Rough figures, taken from calculations and perturbed at random

{"formula": "monoclinic ordered Hf0.5Zr0.5O2", "sg": "Pc, no. 7", "case": "F_{O}-V_{Hf}, an ordered alloy", "xc": "approximate HSE06", "remark": "F_O–v_Hf(+1) can rearrange into a lower defect; the host may rearrange around F_O–v_Hf(+1); F_O–v_Hf can rearrange into a lower defect; v_Hf(0) can rearrange into a lower defect; the host may rearrange around v_Hf(0); v_Hf can rearrange into a lower defect", "association energy (Fermi level at the host's own trapped hole's level, > 0 is attractive) [eV]": 0.77}
{"formula": "wurtzite AlN", "sg": "P63mc, no. 186", "case": "Ge_{Al}-H_{i}", "xc": "approximate HSE06", "association energy (neutral pair from neutral constituents, > 0 is attractive) [eV]": 3.43}
{"formula": "cubic C", "sg": "Fd-3m, no. 227", "case": "manganese hopping between interstitial positions, diamond-cubic, net charge 0, unpaired electrons: 1", "xc": "approximate HSE06", "remark": "If the spin changes on the way, to 3 unpaired electrons, the barrier in r2SCAN could be as low as 1.38 eV; If the spin changes on the way, to 3 unpaired electrons, the barrier in HSE06 could be as low as 0.82 eV", "migration barrier in all three dimensions [eV]": 1.38}
{"formula": "rutile SnO2", "case": "Ta_{Sn}-V_{Sn}", "xc": "approximate HSE06", "remark": "Ta_Sn–v_Sn(+2) can rearrange into a lower defect; the host may rearrange around Ta_Sn–v_Sn(+2); a lower state of Ta_Sn–v_Sn(+2) may be missing; Ta_Sn–v_Sn can rearrange into a lower defect; v_Sn(0) can rearrange into a lower defect; the host may rearrange around v_Sn(0); v_Sn can rearrange into a lower defect", "association energy (Ta_{Sn} (q = +1) + V_{Sn} (q = 0) + h⁺ -> (Ta_{Sn}-V_{Sn}) (q = +2), > 0 is attractive) [eV]": 2.68}
{"formula": "monoclinic HfO2", "case": "Nb_{Hf}-H_{i}", "xc": "approximate HSE06", "association energy (Nb_{Hf} (q = +1) + H_{i} (q = -1) -> (Nb_{Hf}-H_{i}) (q = 0), > 0 is attractive) [eV]": 0.95}
{"formula": "zinc-blende GaAs", "case": "Be_{Ga}-Si_{As}", "xc": "approximate HSE06", "association energy (Be_{Ga} (q = -1) + Si_{As} (q = -1) -> (Be_{Ga}-Si_{As}) (q = -2), > 0 is attractive) [eV]": -0.64}
{"formula": "wurtzite GaN", "sg": "P63mc, no. 186", "case": "Li_{Ga}-H_{i}", "xc": "approximate HSE06", "association energy (neutral pair from neutral constituents, > 0 is attractive) [eV]": 4.81}
{"formula": "α-Al2O3", "sg": "R-3c", "case": "Cl on O's site next to Zr on Al's site", "xc": "approximate HSE06", "remark": "Cl_O–Zr_Al(-2) has rearranged away from the named sites; the host may rearrange around Cl_O–Zr_Al(-2); some electrons of Cl_O–Zr_Al(-3) may be the host's own", "(2-/3-) charge transition level above the VBM [eV]": 7.99}
{"formula": "β-Si3N4", "case": "C_{Si}-Mg_{Si}", "xc": "approximate HSE06", "(-/2-) charge transition level below the CBM [eV]": 3.55}
{"formula": "cubic CaF2", "sg": "Fm-3m, no. 225", "case": "V_{Ca}-V_{Ca}", "xc": "approximate HSE06", "remark": "v_Ca–v_Ca(-4) may not be converged", "association energy (Fermi energy at the conduction band edge, > 0 is attractive) [eV]": -2.02}
{"formula": "rhombohedral LaAlO3", "sg": "R-3c, no. 167", "case": "Mg_{Al}-V_{Al}", "xc": "approximate HSE06", "remark": "the host may rearrange around Mg_Al–v_Al(0); the host may rearrange around v_Al(+1)", "association energy (Mg_{Al} (q = -1) + V_{Al} (q = +1) -> (Mg_{Al}-V_{Al}) (q = 0), > 0 is attractive) [eV]": 1.21}
{"formula": "diamond cubic Si", "sg": "Fd-3m", "case": "Sb on Si's site next to Se on Si's site", "xc": "approximate HSE06", "association energy (Sb_{Si} (q = +1) + Se_{Si} (q = 0) -> (Sb_{Si}-Se_{Si}) (q = +1), > 0 is attractive) [eV]": 0.77}
{"formula": "rutile TiO2", "sg": "P42/mnm, no. 136", "case": "Al_{Ti}-V_{O}", "xc": "approximate HSE06", "remark": "sensitive to the host's soft mode", "(+/0) charge transition level above the VBM [eV]": 2.77}
{"formula": "cubic BAs", "sg": "F-43m", "case": "Be on B's site next to Si on As's site", "xc": "approximate HSE06", "(-/2-) charge transition level above the VBM [eV]": 1.12}
{"formula": "rutile GeO2", "sg": "P42/mnm, no. 136", "case": "As_{Ge}-H_{i}", "xc": "approximate HSE06", "(2+/0) charge transition level above the VBM [eV]": 3.14}
{"formula": "2H-MoS2", "sg": "P63/mmc, no. 194", "case": "Nb_{Mo}-V_{S}", "xc": "approximate HSE06", "(-/2-) charge transition level above the VBM [eV]": 1.35}
{"formula": "wurtzite ZnO", "sg": "P63mc, no. 186", "case": "Cu_{Zn}-Ga_{Zn}", "xc": "approximate HSE06", "association energy (Cu_{Zn} (q = 0) + Ga_{Zn} (q = +1) -> (Cu_{Zn}-Ga_{Zn}) (q = +1), > 0 is attractive) [eV]": 0.25}
{"formula": "diamond-cubic Ge", "sg": "Fd-3m, no. 227", "case": "In_{Ge}-In_{Ge}", "xc": "approximate HSE06", "association energy (neutral pair from neutral constituents, > 0 is attractive) [eV]": 0.36}
{"formula": "4H-SiC", "sg": "P63mc", "case": "F on C's site next to interstitial O", "xc": "approximate HSE06", "association energy (F_{C} (q = +1) + O_{i} (q = 0) -> (F_{C}-O_{i}) (q = +1), > 0 is attractive) [eV]": 5.6}
{"formula": "HfSiO4", "sg": "I41/amd", "case": "N on O's site next to P on Si's site", "xc": "approximate HSE06", "(2+/+) charge transition level above the VBM [eV]": 0.94}
{"formula": "α-quartz SiO2", "sg": "P3221, no. 154", "case": "Hf_{Si}-K_{i}", "xc": "approximate HSE06", "association energy (Fermi energy at the valence band edge, > 0 is attractive) [eV]": 0.37}
{"formula": "h-BN", "case": "C_{B}-N_{B}", "xc": "approximate HSE06", "association energy (neutral pair from neutral constituents, > 0 is attractive) [eV]": 1.2}
{"formula": "zinc-blende ZnSe", "sg": "F-43m", "case": "Cl on Se's site next to interstitial H", "xc": "approximate HSE06", "remark": "Cl_Se–H_i(+2) is lower with its parts further apart", "association energy (Cl_{Se} (q = +1) + H_{i} (q = +1) -> (Cl_{Se}-H_{i}) (q = +2), > 0 is attractive) [eV]": -0.67}
{"formula": "WSe2", "sg": "P63/mmc", "case": "Si migration by the interstitial mechanism, bulk 2H, charge 0", "xc": "approximate HSE06", "migration energy barrier E_m parallel to the (0 0 1) plane [eV]": 1.29}
{"formula": "cubic In2O3", "case": "Al_{In}-H_{i}", "xc": "approximate HSE06", "association energy (neutral pair from neutral constituents, > 0 is attractive) [eV]": 1.02}
{"formula": "GaSb-I", "case": "H_{i} defect", "xc": "approximate HSE06", "remark": "the host may rearrange around H_i(-1)", "(+/-) charge transition level above the VBM [eV]": 0.92}
{"formula": "cubic ordered Si0.5Ge0.5", "sg": "F-43m, no. 216", "case": "boron hopping between interstitial positions, ordered zinc-blende, singly negative", "xc": "approximate r2SCAN", "migration barrier in all three dimensions [eV]": 0.52}
{"formula": "cubic TiN", "sg": "Fm-3m, no. 225", "case": "tungsten–vacancy pair moving on the titanium sublattice, rock-salt", "xc": "approximate r2SCAN", "migration barrier in all three dimensions [eV]": 4.35}
{"formula": "hexagonal La2O3", "sg": "P-3m1, no. 164", "case": "H_{i} defect", "xc": "approximate HSE06", "(+/-) charge transition level above the VBM [eV]": 3.35}
{"formula": "ZrO2", "sg": "P21/c", "case": "F migration by the vacancy mechanism, monoclinic, on O's site, paired with a vacancy of O, charge +3", "xc": "approximate r2SCAN", "remark": "The guest and the vacancy have formal charges of one sign, so they may repel, and be kept together only by the definition", "migration energy barrier E_m parallel to the (1 0 0) plane [eV]": 1.31}
{"formula": "sphalerite-type CdTe", "case": "In_{Cd}-V_{Te}", "xc": "approximate HSE06", "(+/-) charge transition level above the VBM [eV]": 1.38}
{"formula": "zinc-blende InP", "case": "N_{P}-P_{In}", "xc": "approximate HSE06", "(2+/0) charge transition level above the VBM [eV]": 0.28}